orthorhombic SrB4S7 (Pmn2_1) was studied in ML-r2SCAN, where its high-frequency dielectric constant equals 5.8.

Within ML-r²SCAN+rVV10, amorphous MoAsSbSe (atomic ratio Mo:As:Sb:Se = 29:8:6:57) (remark: a learned potential made the glass) is found to have a Young's modulus E of 39 GPa.

Within ML-r2SCAN, Au3In/GaAs(110) is found to have an energy per unit interface area of 0.5 J m-2.

the β-Al1.5Ga0.5O3/β-In0.25Ga1.75O3 heterojunction (substrate: β-Al0.5In0.5GaO3(001)) was studied in an ML model of a dielectric-dependent hybrid + spin-orbit coupling (remark: this method failed a lab check), where its valence band offset ΔEv (positive if lower in β-In0.25Ga1.75O3) equals -0.2 eV.